Surrogate-model predictions

{"compound": "Al2O3", "space_group": "C2/m", "system": "I migration by the interstitial mechanism, θ-phase, charge -1", "method": "surrogate HSE", "migration barrier [eV]": 1}
{"compound": "fluorite-type CaF2", "system": "diffusion of F-site Te via F vacancies, charge state 0", "method": "ML-predicted r²SCAN", "migration barrier [eV]": 2.34}
{"compound": "TiO2", "space_group": "P42/mnm", "system": "Co migration by the interstitial mechanism, rutile, charge 0", "method": "estimated r²SCAN", "migration barrier [eV]": 0.5}
{"compound": "4H-SiC", "system": "migration of the P interstitial, charge state +2", "method": "estimated r²SCAN", "migration barrier [eV]": 1.67}
{"compound": "zinc-blende GaP", "system": "migration of the vanadium interstitial, charge state +3", "method": "estimated r²SCAN", "migration barrier [eV]": 1.45}
{"compound": "β-Ga2O3", "system": "migration of the Te interstitial, charge state +2", "method": "estimated r²SCAN", "migration barrier [eV]": 0.7}
{"compound": "zinc-blende BAs", "system": "migration of the Y interstitial, charge state +3", "method": "ML-HSE", "migration barrier [eV]": 2.43}
{"compound": "ZrO2", "space_group": "P21/c", "system": "Al migration by the interstitial mechanism, monoclinic, charge +1", "method": "ML-predicted r²SCAN", "migration barrier [eV]": 2.43}
{"compound": "Y3Al5O12", "space_group": "Ia-3d", "system": "W migration by the interstitial mechanism, garnet, charge +2", "method": "surrogate r²SCAN", "migration barrier [eV]": 1.35}
{"compound": "monoclinic HfO2", "system": "migration of the B interstitial, charge state -1", "method": "ML-r²SCAN", "migration barrier [eV]": 1.76}
{"compound": "zinc-blende ZnSe", "system": "diffusion of Zn-site Nb via Zn vacancies, charge state +1", "method": "estimated r²SCAN", "migration barrier [eV]": 1.71}
{"compound": "zinc-blende AlAs", "system": "diffusion of As-site Ga via As vacancies, charge state +1", "method": "ML-r²SCAN", "migration barrier [eV]": 2.42}
{"compound": "zircon-type HfSiO4", "system": "migration of the Mo interstitial, charge state 0", "method": "ML-predicted r²SCAN", "migration barrier [eV]": 0.93}
{"compound": "CdTe", "space_group": "F-43m", "system": "Mn migration by the interstitial mechanism, zinc-blende, charge +2", "method": "ML-estimated r²SCAN", "migration barrier [eV]": 0.54}